Machine-learning estimates, not calculations

We ran ML-HSE06 hybrid DFT on a nearest-neighbor K_i–In_i pair in InGaZnO4 (indium gallium zinc oxide) (#10) (alloy in an ordered configuration) and found that its pair binding energy (isolated defects minus complex) for (In_i-K_i)^2+ formed from In_i^1+ + K_i^1+ is -0.24 eV.